crystal	symmetry	case	method	remark	result
Co5GaAl2B2	P4/mbm	Al and Ga on each other's sites, charge: 0	ML-DFT (r2SCAN)	-	swap energy ΔE_swap for two nearby atoms 0.40 eV
ZnS0.4375Se0.375Te0.1875–GaP0.3125Sb0.6875 heterointerface (substrate: MgS0.5Se0.375Te0.125(001))	-	-	ML-HSE06 with spin–orbit coupling	this method failed a lab check	conduction band offset Ec(second layer) − Ec(first layer) 0.12 eV
SrTi(AsO4)2	P-3	-	ML-DFT (r2SCAN)	-	ion-clamped dielectric constant (r²SCAN) 3.62
BaYAgSe3	Cmcm	Sr on Ag's site	ML-r2SCAN+rVV10 with HSE06 band edges	further charges may be stable	(+/0) CTL above the VBM 2.03 eV
Pnma YCuS2(100) on F-43m GaAs(100), fit 2	-	-	ML-r2SCAN+rVV10 with HSE06 band edges	-	valence band offset Ev(film) − Ev(substrate) -1.41 eV
monoclinic KCuTiSe5 (001) surface	No. 11	-	ML-DFT (r2SCAN)	-	ionization potential (IP) 3.77 eV
glassy Si26.7Bi8O65.3	-	-	ML-r2SCAN+rVV10	a learned potential made the glass	formation energy per atom -2.65 eV atom⁻¹
H5BNCl	Cmc21	at 300 K	ML-r2SCAN+rVV10	-	isotopically pure κph 2.29 W m⁻¹ K⁻¹
Mg0.3125Zn0.6875O/Al0.125Ga0.875N on Al0.25Ga0.75N(0001)	-	-	ML-HSE06 with spin–orbit coupling	this method failed a lab check	valence band offset Ev(first layer) − Ev(second layer) -0.10 eV
P-3m1 SnSe2(0001) on I-42d CuAlTe2(103)	-	-	ML-r2SCAN+rVV10 with HSE06 band edges	-	valence band offset Ev(film) − Ev(substrate) -0.62 eV
ScCu/GaN(10-10) contact	-	-	ML-DFT (r2SCAN)	-	energy per unit interface area -1.42 J/m2
R-3c InBO3(10-14) on I41/a BaMoO4(001)	-	-	ML-r2SCAN+rVV10 with HSE06 band edges	-	valence band offset Ev(film) − Ev(substrate) 0.50 eV
YPtGa	P63/mmc	-	ML-DFT (r2SCAN)	-	enthalpy of formation -1.16 eV atom⁻¹
β-Al1.25In0.25Ga0.5O3–β-Al0.75In0.5Ga0.75O3 heterointerface (substrate: β-Al0.25Ga1.75O3(010))	-	-	an ML model of a dielectric-dependent hybrid with spin–orbit coupling	this method failed a lab check	conduction band offset Ec(second layer) − Ec(first layer) -0.83 eV
monolayer antimonene on NbN(100)	-	-	ML-r2SCAN+rVV10 with HSE06 band edges	this method failed a lab check	Schottky barrier height for electrons 0.53 eV
Ru2Si on GaN(10-10)	-	-	ML-r2SCAN with HSE06 band edges	this method failed a lab check	Schottky barrier height for electrons 1.07 eV
trigonal TlAgZn14S16	No. 156	carbon-on-zinc substitution	ML-r2SCAN+rVV10 with HSE06 band edges	further charges may be stable	(0/-) CTL above the VBM 1.41 eV
Lu5Si3/ZnS(110) contact	-	-	ML-r2SCAN with HSE06 band edges	this method failed a lab check	Schottky barrier height for electrons 0.84 eV
monoclinic Cs2SrGeO4 (111) surface	No. 14	from the bulk band edges	ML-hybrid DFT (HSE06)	-	ionization potential (IP) 4.49 eV
P63/mmc WSe2(0001) on I-42m Cu2ZnGeSe4(001)	-	-	ML-r2SCAN+rVV10 with HSE06 band edges	-	valence band offset Ev(film) − Ev(substrate) -0.43 eV
triclinic CsLaHf7O16 (110) surface	No. 1	-	ML-DFT (r2SCAN)	-	E_surf 0.99 J/m2
tetragonal YTa2Mn3C2 (001) surface	No. 99	-	ML-RPBE	-	ΔE_O (RPBE) -2.04 eV
rhombohedral beryllium titanate	No. 148	aluminum-on-titanium substitution	an ML model of the study of a defect (r2SCAN, against HSE06's band edges, with one trapped carrier's self-interaction removed)	further charges may be stable	defect formation energy at mid-gap under the most favorable growth conditions 0.44 eV
double-layer SnPS3	-	-	ML-r2SCAN+rVV10	this method failed a lab check	work of separation 0.241 J/m2